formula  symmetry  method  E_coh with spin-orbit coupling [eV per atom]
SrCoAu4In  I-4m2, tetragonal  ML-r²SCAN  3.6
Be4VReSi4B4W3  C2/m  ML-r²SCAN  5.7
Ca2Ag2Te3  C2/m, monoclinic  ML-r2SCAN+rVV10  3.6
CsRb6Sb3Au2  P2_1/c, monoclinic  ML-r2SCAN+rVV10  2.4
DyHf3GaCo3Sn2  C2  ML-r²SCAN  5.0
P4Pd4Pt5  I4/m  ML-r²SCAN  4.7
NbAsO4  P-1, triclinic  ML-r²SCAN  5.6
CoIr5As6  P3  ML-r²SCAN  4.7
CdTi4I2Br2  C2/m  ML-r2SCAN+rVV10  3.6
Pd2Cu3  Im-3m, cubic  ML-r²SCAN  4.1
Nb2TeMn3  P4/mmm, tetragonal  ML-r²SCAN  4.1
RePd  P4/nmm, tetragonal  ML-r²SCAN  5.6
ScS2  P-3m1, trigonal  ML-r2SCAN+rVV10  5.1
Ta3NbMn8  P3m1  ML-r²SCAN  4.7
Mg4Ni7Rh  P-1, triclinic  ML-r²SCAN  3.8
Al6Zn5Ni5Ag4Rh20  P1  ML-r²SCAN  4.6
Ag2BeGeSe4  P-1, triclinic  ML-r2SCAN+rVV10  3.5
Ti2AuAg3  R-3m, rhombohedral  ML-r²SCAN  3.7
K2PbBe2Se4  C2/m, monoclinic  ML-r2SCAN+rVV10  3.5
Sr(N3)Cl  P21/m  ML-r²SCAN  4.6
SrCaCu2Ge2Pd2  R-3m, rhombohedral  ML-r²SCAN  4.0
Y2Sn4Ir2Rh5  P4/m  ML-r²SCAN  5.2
Ca3HfO5  P-1  ML-r²SCAN  6.4
Sr3Cu7Ni2Pd  P2_1/m, monoclinic  ML-r²SCAN  3.6
Ba3AsN  Pm-3m  ML-r2SCAN+rVV10  3.9
NbRhPtZn  I-4m2, tetragonal  ML-r²SCAN  5.2
BiZn2TaO6  R3, rhombohedral  ML-r²SCAN  4.9
Ti2Al3In6  C2/m, monoclinic  ML-r²SCAN  3.2
Lu3NiRhIn4  P-6, hexagonal  ML-r2SCAN+rVV10  4.3
Pd4Au3Bi  I4/mmm  ML-r²SCAN  3.7
Sr2CaBr6  P4_2/mnm, tetragonal  ML-r2SCAN+rVV10  3.9
LaSiSb4  F-43m, cubic  ML-r²SCAN  3.4